# Machine-learning estimates for known or invented materials (not simulated directly)

When the MgPd(110)/ScPd3(110) interface is calculated with ML-r2SCAN+rVV10, the contact potential is -0.29 eV.
When the LuRh2(110)/LaGa2(10-11) interface is calculated with ML-r2SCAN+rVV10, the contact potential is 0.69 eV.
We ran ML-r2SCAN+rVV10 on the TiB2(10-11)/Mo(110) interface and found that its contact potential is -0.10 eV.
When the CuAl(11-2)/WTe2(001) interface is calculated with ML-r2SCAN+rVV10, the contact potential is -0.25 eV.